{"formula": "CaCu2SnO6", "sg": "P-1", "xc": "ML-r2SCAN", "estimated band gap [eV]": 0.8}
{"formula": "Na2AuSb", "sg": "Cmcm", "case": "Te on the Sb site", "xc": "ML-r2SCAN+rVV10 with HSE06 band edges", "remark": "further charges may be stable", "transition level above valence band (+1/0) [eV]": 0.7}
{"formula": "MgScMo7N8(11-20)", "sg": "P3m1", "xc": "an ML model of the study of adsorption in HSE06 (starting from r2SCAN's structures)", "adsorption energy of OH by HSE06 [eV]": -1.6}
{"formula": "ErBi2O4Cl", "sg": "P4/mmm", "xc": "ML-r2SCAN+rVV10", "shear modulus [GPa]": 46}
{"formula": "cubic GaSb(110) grown on t-HfO2(101)", "xc": "ML-r2SCAN+rVV10", "remark": "this method failed a lab check", "work of separation [J/m²]": 0.5}
{"formula": "Si27As4", "sg": "I-43m", "case": "As on the Si site, defect formation energy minimized over growth conditions", "xc": "ML-r2SCAN+rVV10 with HSE06 band edges", "remark": "further charges may be stable", "formation energy with Fermi level in mid gap [eV]": 0.3}
{"formula": "Ba7BiSe5", "sg": "Cmcm", "case": "neutral Bi-site vacancy, Bi-rich", "xc": "ML-r2SCAN+rVV10", "formation energy [eV]": 3.2}
{"formula": "CsRbSr2Bi2Cl12", "sg": "Pc", "xc": "ML-r2SCAN+rVV10", "bulk modulus [GPa]": 20}
{"formula": "non-crystalline Sn0.67Ta0.27B0.06O2.1", "xc": "ML-r2SCAN+rVV10", "remark": "a learned potential made the glass", "formation energy [eV/atom]": -2.1}
{"formula": "Mg2Zr2Zn3Ag4Ru", "sg": "F222", "xc": "ML-r2SCAN", "plasma frequency [eV]": 3.3}
{"formula": "amorphous Si60Ta31Hf9 oxide", "xc": "ML-r2SCAN+rVV10", "remark": "a learned potential made the glass", "formation energy [eV/atom]": -3.0}
{"formula": "Sr2Mg12P3I19", "sg": "I4/mmm", "case": "(100) surface", "xc": "ML-r2SCAN", "ionization energy [eV]": 5.3}